Estimated by a model fitted to DFT

surrogate r2SCAN+rVV10 gives a cubic CdSe(110)/rhombohedral Ga2O3(0001) stack a W_sep of 0.7 J m-2.
surrogate r2SCAN+rVV10 gives a rhombohedral Pd20Te7(01-12)/hexagonal ZnS(10-10) [4H polytype] stack (remark: this method failed a lab check: work of separation) a W_sep of 1.1 J m-2.
surrogate r2SCAN+rVV10 predicts that a tetragonal ZrAl3(001)/monoclinic TiO(20-1) stack has a W_sep of 2.2 J m-2.
surrogate r2SCAN+rVV10 gives Os(0001) deposited on VSi-ended A15-structured V3Si(001) (remark: this method has passed no lab check, and failed one on pairs that react) a W_sep of 5.9 J m-2.
surrogate r2SCAN+rVV10 predicts that a cubic LaSn3(110)/L12 VRh3(110) stack has a W_sep of 3.5 J m-2.
surrogate r2SCAN+rVV10 predicts that an orthorhombic Cu3Ge(001)/hexagonal TiSe(10-10) stack has a W_sep of 1.1 J m-2.
surrogate r2SCAN+rVV10 gives Y(0001) deposited on TiO2(001) (anatase type) (remark: this method failed a lab check: a work of adhesion's change between two substrates) a W_sep of 2.8 J m-2.
surrogate r2SCAN+rVV10 predicts that I4/mmm WSi2(101) on P42/mnm MoO2(100) has a W_sep of 1.6 J m-2.